Mg₄RhAg (P4/mmm, #123) was studied in ML-r2SCAN meta-GGA, where its plasma frequency equals 5.76 eV.

copper peroxide (CuO₂) (R3̄m, #166) was studied in ML-r²SCAN+U, where its plasma frequency equals 3.01 eV.